Estimated by a model fitted to DFT

{"formula": "Fd-3m Bi2Ir2O7(110) on P63/m Nb3Te4(10-10)", "xc": "ML-estimated r²SCAN+rVV10", "separation work [J/m^2]": 1.9}
{"formula": "monoclinic Ga2Se3 (010) covered by double perovskite Ca3WO6 (010)", "xc": "ML-estimated r²SCAN+rVV10", "separation work [J/m^2]": 1.2}